Pd<sub>6</sub>Mg<sub>5</sub>Si (001) (Cmmm) by ML-r²SCAN => γ<sub>surf</sub> 1.33 J/m²
Rb<sub>2</sub>HgHF<sub>6</sub> (C2/m) by ML-r²SCAN => modulus of elasticity in shear 8.8 GPa
Sn<sub>2</sub>NiVY<sub>2</sub>N<sub>2</sub> (P-4m2) by ML-r²SCAN => modulus of elasticity in shear 51 GPa
Si<sub>0.74</sub>Al<sub>0.13</sub>La<sub>0.13</sub>O<sub>1.87</sub> glass by ML-r2SCAN with HSE06's shift (remark: a learned potential made the glass; this method failed a lab check) => predicted Tauc gap 6.66 eV
Bi4TeSO12 (P321) by ML-r²SCAN => K<sub>0</sub> 87 GPa
TaW (100) (P2<sub>1</sub>3) by ML-RPBE => DFT-RPBE adsorption energy E<sub>ads</sub> of H -0.79 eV
GaCrMn<sub>2</sub> (P4/mmm) by ML-r²SCAN => predicted VBM–CBM gap 0.00 eV
Zr<sub>3</sub>Be/a-HfO<sub>2</sub> gate stack by ML-r²SCAN (remark: a learned potential made the glass; this method failed a lab check) => effective work function (EWF) 3.51 eV
Hf<sub>2</sub>N<sub>2</sub>Se (P6<sub>3</sub>/mmc), P substitutional on N by ML-HSE06 (remark: further charges may be stable) => (+1/0) CTL above the VBM 0.13 eV
Ta<sub>0.75</sub>Pb<sub>0.14</sub>P<sub>0.11</sub>O<sub>2.29</sub> glass by ML-r2SCAN+rVV10 (remark: a learned potential made the glass) => formation energy per atom (E<sub>form</sub>) -2.82 eV/atom
Al<sub>2</sub>Eu (101) (Imma) by ML-r²SCAN => work function 2.80 eV
Pt<sub>2</sub>SnNi<sub>8</sub>Sr (010) (P2<sub>1</sub>/c) by ML-r²SCAN => γ<sub>surf</sub> 1.54 J/m²
In<sub>3</sub>Bi<sub>2</sub>TlS<sub>9</sub> (P2<sub>1</sub>/m), Ni substitutional on S by ML-r2SCAN+rVV10 with HSE06 band edges (remark: further charges may be stable) => (0/−1) CTL above the VBM 1.38 eV
Ir<sub>2</sub>MnTa (100) (P4/mmm) by ML-r²SCAN => O adsorption energy (r2SCAN) -1.76 eV
film of cubic SiGe(110) on trigonal SrMg<sub>2</sub>N<sub>2</sub>(10-11) by ML-r2SCAN+rVV10 with HSE06 band edges => valence band offset E<sub>v</sub>(SiGe) − E<sub>v</sub>(SrMg<sub>2</sub>N<sub>2</sub>) 0.59 eV
AlGaSb<sub>2</sub>(001)/ditungsten boride interface by ML-r2SCAN with HSE06 band edges (remark: this method failed a lab check) => electron injection barrier 0.47 eV